Estimates, from a fitted model

# ML-estimated band gap [electron volts]; ML-estimated polycrystalline bulk modulus [GPa]; ML-estimated zero-frequency dielectric constant
Sm0.25Ho0.75AlO3 is 7.00 200 16.1
La4Si3O12 is 6.60 120 14.3
Ge2Ag2Pb3O8 is 2.69 52 19.6
Sr1.7Ba0.3CdTeO6 is 3.86 130 14.5
Mn0.98Sn0.02Cr2S4 is 1.55 90 11.1
K9Pr0.15Bi12.85S24 is 1.33 35 47.4
AlBiCr0.1Se0.9O6 is 3.41 90 20.0
Cs0.96Li0.04CeTlO3 is 2.47 49 17.6
As2S1.2Se1.8 is 1.99 16 11.9
BaZrAg2Se4 is 1.56 36 14.1
Cs3Sb1.9Bi0.1Cl9 is 2.89 14 11.7
LiSb2.9Bi0.1PbS6 is 1.46 31 73
Ga0.97TlAs0.03S2 is 2.76 33 23.0
RuAsSe0.15S0.85 is 1.05 150 23.7
NaSmTe2 is 2.01 30 14.8
La1.6Bi0.4SO6 is 4.49 110 17.9
Sr3Sb2 is 1.20 35 17.2
Lu2InBi2ClO7 is 3.01 90 23.3
NbCuS3 is 1.07 43 16.4
Cu0.881Ga5.2114Ce0.3326Se7.575 is 1.85 45 11.1
RbSnSb0.15As0.85S5 is 2.20 19 12.0
CsSiGa3O7 is 5.34 90 8.5
Br2OsO is 0.95 38 17.4
EuSBO2 is 2.42 78 10.2